Predictions of a model fitted to DFT for real and hypothetical materials (not simulated directly)

Within ML-r²SCAN, a neutral N vacancy in Mn6Sn2CN (space group P4/mmm) (N-rich) is found to have a formation energy of 1.61 eV. Within ML-r2SCAN+rVV10, a neutral missing tellurium atom (VTe) in Sr₈Bi₃PTe₂ (space group C2) (Te-rich) is found to have a formation energy of 4.53 eV. A neutral missing magnesium atom (VMg) in MgTi₄N₃ (space group P6₃/mmc) (Mg-rich) was studied in ML-r²SCAN, where its formation energy equals 1.75 eV. Within ML-r²SCAN, a neutral missing manganese atom (VMn) in MnMoO(PO₄) (space group C2/c) (Mn-rich) is found to have a formation energy of 3.47 eV. A neutral missing yttrium atom (VY) in Y₄Ag₃Zr (space group Pmm2) (Y-rich) was studied in ML-r²SCAN, where its formation energy equals 2.25 eV. A neutral missing iron atom (VFe) in PbFe₂ (space group P6/mmm) (Fe-rich) was studied in ML-r²SCAN, where its formation energy equals 0.28 eV. Within ML-r²SCAN, a neutral missing oxygen atom (VO) in Sr₈MgGa₃Nb₄O₂₄ (space group Pm3̄m) (O-rich) is found to have a formation energy of 0.00 eV. Within ML-r²SCAN, a neutral missing oxygen atom (VO) in BaMg₂RuO₅ (space group Immm) (O-rich) is found to have a formation energy of 4.06 eV.